Formula & Space group & System & Functional & Remark & Result \\
\hline
SrCuZn2 & Cmcm, No. 63 & - & ML-r2SCAN+rVV10 & - & E_f -0.19 eV per atom \\
C13H19NO & Cc & interstitial C, in the growth that favours it most & ML-r2SCAN with HSE06 band edges & further charges may be stable & midgap formation energy 3.46 eV \\